Surrogate-model predictions

fcc gold(100)/tetragonal Ti4O5(101) interface
functional: ML-estimated r2SCAN+rVV10
work of separation: 3.1 J/m²

hexagonal aluminum diboride (0001)/tetragonal hafnium oxide (101) interface
functional: ML-estimated r2SCAN+rVV10
remark: this method failed a lab check: work of separation
work of separation: 1.4 J/m²

C2/c Ta6S(001) on Pnma TiSi(110)
functional: ML-estimated r2SCAN+rVV10
work of separation: 4.2 J/m²

tetragonal yttrium tetraboride (001)/B20 PdGa(110) interface
functional: ML-estimated r2SCAN+rVV10
work of separation: 3 J/m²

Fm-3m TaN(100) on Fm-3m CaSe(100)
functional: ML-estimated r2SCAN+rVV10
remark: this method failed a lab check: work of separation
work of separation: 0.7 J/m²

orthorhombic silver copper sulfide (001)/cubic zinc sulfide (111)A interface
functional: ML-estimated r2SCAN+rVV10
work of separation: 1.6 J/m²

fcc palladium(110)/L21 Co2FeAl(111) interface
functional: ML-estimated r2SCAN+rVV10
work of separation: 4 J/m²

hexagonal holmium(0001)/C15 MgCu2(111) interface
functional: ML-estimated r2SCAN+rVV10
work of separation: 3.2 J/m²

cubic iron(110)/kesterite Cu2ZnGeTe4(100) interface
functional: ML-estimated r2SCAN+rVV10
remark: this method failed a lab check: work of separation
work of separation: 2 J/m²

L12 NbIr3(100)/tetragonal copper dialuminide (211) interface
functional: ML-estimated r2SCAN+rVV10
work of separation: 5.4 J/m²

rhombohedral antimony telluride (0001)/orthorhombic thallium fluoride (100) interface
functional: ML-estimated r2SCAN+rVV10
work of separation: 0.3 J/m²

cubic LaPb3(100)/orthorhombic AuSn4(001) interface
functional: ML-estimated r2SCAN+rVV10
work of separation: 1.3 J/m²